Machine-learning estimates, not calculations

Task: estimate the ML-HSE06 result for a pair made of the Cl interstitial and In substituting for Ga in GaN.
Answer: binding energy E_b for In_Ga^{×} + Cl_i^{•} ⇌ (In_Ga-Cl_i)^{•} (positive means attraction) 0.03 eV